Surrogate-model predictions for real and hypothetical materials (not simulated directly):

When a (101̄1)-oriented Sc₂Te surface [P6₃/mmc] is calculated with ML-r²SCAN+rVV10, the surface energy γ is 1.07 J m⁻².